Compound & Symmetry & Functional & Remark & Highest Γ-point phonon frequency [cm⁻¹] \\
\hline
triclinic Gd$_{9}$Zn$_{3}$NiO$_{20}$ & No. 1 & ML-r²SCAN+U & without LO-TO splitting & 644 \\
Mg16PS15 & Pba2 & ML-HSE06 & without LO-TO splitting & 423 \\
Ag2Au3Ga2 & C2/m & ML-r²SCAN & without LO-TO splitting & 199 \\
monoclinic Cd$_{2}$ZnTe$_{3}$ & No. 9 & ML-r²SCAN+rVV10 & without LO-TO splitting & 176 \\
rhombohedral NaTmS$_{2}$ & No. 166 & ML-r²SCAN & without LO-TO splitting & 284 \\
orthorhombic MgAg$_{2}$O$_{4}$ & No. 29 & ML-r²SCAN & without LO-TO splitting & 627 \\
tetragonal Sr$_{3}$Sn$_{2}$O$_{7}$ & No. 139 & ML-r²SCANh & without LO-TO splitting & 749 \\
hexagonal La$_{3}$CoAlS$_{7}$ & No. 173 & ML-r²SCAN & without LO-TO splitting & 470 \\